Within ML-r²SCAN, orthorhombic Ag2IrLa3 (Cmmm) is found to have an imaginary part of the dielectric constant due to interband transitions at 1 eV of 26.

Antisite titanium on the zirconium sublattice in triclinic Ti3ZrO8 (P-1) (under the most favorable growth conditions for the defect) was studied in ML-r2SCAN with HSE06 band edges (remark: further charges may be stable), where its energy of formation for net charge +2 with the electron chemical potential at the VBM equals -1.0 eV.